{"formula": "K3Bi5P6O24", "sg": "C2/c, #15", "xc": "ML-GGA-PBEsol", "shear modulus of elasticity [GPa]": 33.6}
{"formula": "Zn4MgTe5", "sg": "P3m1, #156", "xc": "ML-r2SCAN+rVV10", "shear modulus of elasticity [GPa]": 20.8}
{"formula": "Ga4PSe6S", "sg": "C2/m, #12", "xc": "ML-r²SCAN", "shear modulus of elasticity [GPa]": 10.9}
{"formula": "In5TlP6", "sg": "P31m, #157", "xc": "ML-r2SCAN+rVV10", "shear modulus of elasticity [GPa]": 31.9}
{"formula": "PtAgZn2", "sg": "Fm-3m", "xc": "ML-r²SCAN", "shear modulus of elasticity [GPa]": 28.1}
{"formula": "RuNi2Ta2Si", "sg": "Cmcm, #63", "xc": "ML-r²SCAN", "shear modulus of elasticity [GPa]": 119}
{"formula": "Cr8O21", "sg": "Pc, #7", "xc": "ML-r2SCAN+U", "shear modulus of elasticity [GPa]": 20.0}
{"formula": "W3GeN", "sg": "Cmcm", "xc": "ML-r²SCAN", "shear modulus of elasticity [GPa]": 99}